Calculated results with some random noise added

[approximate HSE06] HfO2 in Pca21, nearest-neighbour configuration of one C atom in place of a host O atom and substitutional Sr on the Hf site (remark: C_O–Sr_Hf(+5) has rearranged away from the named sites; C_O–Sr_Hf(+5) may not be converged; C_O–Sr_Hf(+4) has rearranged away from the named sites; C_O–Sr_Hf(+4) may not be converged): +5/+4 level, VBM-referenced = 0.36 eV